K₄HIrCO₈ (P2₁) was studied in ML-DFT (r2SCAN), where its shear modulus equals 14.4 GPa.

Within ML-hybrid DFT (HSE06), FeZrF₇ (P2₁) is found to have an estimated band gap of 5.37 eV.

CuZn(110) on Si-ended RuSi(111) (caesium chloride structure) was studied in ML-r²SCAN+rVV10 (remark: this method failed a lab check), where its work of separation equals 2.65 J/m².

Within ML-r²SCAN+rVV10, Ta-Te-Al-O glass (cation ratio Ta:Te:Al = 51:42:7) (remark: a learned potential made the glass) is found to have a Young's modulus of 69 GPa.

Within ML-DFT (r2SCAN), the (100) surface of Ca₂Mg₂Cu (Cmc2₁) is found to have a surface energy of 0.69 J/m².

monolayer α-In₂Se₃ (octahedral In down) on a CoSi₂ (111) electrode was studied in ML-r²SCAN+rVV10, where its unrelaxed work of separation equals 1.21 J/m².

Brᵢ in Ag₂AlBSe₄ (I4̄) was studied in an ML model of the study of a defect (r²SCAN, against HSE06's band edges) (remark: further charges may be stable), where its defect's formation energy in mid-gap, under the growth that favours it equals 2.68 eV.

Within ML-DFT (r2SCAN), a dilute Ga solute in Sn (I4/mmm) is found to have a heat of solution from its element of 0.34 eV.

a film of hexagonal NbN (101̄0) on cubic LaRu₂ (100) was studied in ML-r²SCAN+rVV10 (remark: this method failed a lab check), where its work of separation equals 2.94 J/m².

The (203) surface of GdZnAl₂ (P4/nmm) was studied in ML-DFT (r2SCAN), where its surface energy equals 1.27 J/m².

Within ML-r²SCAN+rVV10, Cs₂TiCl₂F₄ (C2/m) is found to have an electron effective mass of 24.3 electron masses.

Within ML-DFT (r2SCAN), the (101̄) surface of Ba₂PdSi (P2₁/m) is found to have a work function of 1.90 eV.

Within ML-DFT (r2SCAN), Y₂SnF₈ (C2/m) is found to have an electron effective mass of 1.32 electron masses.

Within ML-HSEsol, ordered CsBa₀.₅Sr₀.₅I₃ (P2₁/c) is found to have an electronic permittivity of 3.06.

Within ML-hybrid DFT (HSE06), MgHgAuAlO₄ (P2/m) is found to have an estimated band gap of 1.50 eV.

Within ML-r²SCAN+U, BaNiCr₂O₈ (R3̄) is found to have a hole mass of 4.2 m_e.

Within ML-DFT (r2SCAN), NiVTe₄ (C2/m) is found to have a phonon-limited resistivity at 300 K of 83 μΩ cm.

Within ML-DFT (r2SCAN), Hf in Cu at 750 K is found to have a free energy of segregation to grain boundaries of -0.83 eV.

Within ML-DFT (r2SCAN), the (112) surface of LaY₂Ga₄ (Immm) is found to have a work function of 3.62 eV.

zinc-blende BN (110) on a cubic PbTiO₃ (110) substrate was studied in ML-r²SCAN+rVV10 with HSE06 band edges, where its valence offset (film less substrate) equals 0.57 eV.

cubic CsAu (110) on a cubic GaP (110) substrate was studied in ML-r²SCAN+rVV10 with HSE06 band edges, where its valence offset (film less substrate) equals 0.01 eV.

BaAg2GeS4 (Ama2) was studied in ML-r²SCAN+rVV10, where its formation energy equals -0.91 eV per atom.

Neutral V(Be) in Sr₂Be₆Zn₇Pd₄Rh₂ (P6₃/mmc) (at the Be-rich extreme) was studied in ML-DFT (r2SCAN), where its formation energy equals 1.13 eV.

Within ML-r²SCAN+rVV10, Hf (0001) on a Ta₂O₅ (100) (B-type pentoxide structure) substrate (remark: this method failed a lab check) is found to have a work of separation of 2.95 J/m².

a film of CaFe2O4-type SrY₂O₄ (001) on cubic PbTiO₃ (100) was studied in ML-r²SCAN+rVV10 (remark: this method failed a lab check), where its work of separation equals 1.84 J/m².

Within ML-r²SCAN on a learned potential's paths, Al migration by the vacancy mechanism in Ca3Al2As4 (C2/c) (charge: 2, path: the easiest) is found to have a migration barrier of 1.15 eV.

Rb2LiCr(CP)6 (Fm-3m) was studied in ML-DFT (r2SCAN), where its electron effective mass equals 2.14 electron masses.

monolayer GeS on Sn(100) was studied in ML-r²SCAN+rVV10, where its unrelaxed work of separation equals 0.47 J/m².

Within ML-r²SCAN+U, Ba₃ZnW₂O₉ (C2) is found to have an electron effective mass of 1.96 electron masses.

Within ML-hybrid DFT (HSE06), the (010) surface of MgMnSi2O6 (C2/c) (from the bulk band edges) is found to have an ionization energy of 6.72 eV.

Si₃₃.₈Ba₂.₄B₂Y₂O₂₆.₉N₃₂.₈ glass was studied in ML-r²SCAN with HSE06's shift (remark: a learned potential made the glass; this method failed a lab check), where its estimated Tauc gap equals 4.76 eV.

Ba on Al's site in AlN (P42/mnm) was studied in ML-r²SCAN with HSE06 band edges (remark: further charges may be stable), where its transition level above valence band (+1/0) equals 1.18 eV.